Properties predicted by machine learning (not simulated directly).

[ML-r²SCAN] La₄O₃(TmO₃)₂ (P2₁/c, No. 14) (remark: 4f levels left out): predicted direct-gap volume deformation potential a_V = -1.17 eV
[ML-r²SCAN+rVV10 shifted to the HSE06 gap] rubidium lithium thorium selenide (RbLiThSe₃) (Cmcm, No. 63): zero-frequency electronic refractive index = 2.27